crystal & space group & functional & ⟨ω$_{ph}$⟩ [cm^-1] \\
\hline
PdPtSe2 & Pmna & ML-DFT-r2SCAN & 167 \\